# Estimates from a network trained on simulations for possibly hypothetical materials (not simulated directly)

With ML-HSE06, we obtain for RbSc3VSe2O11 (P-1) an estimated electronic band gap of 3.35 eV.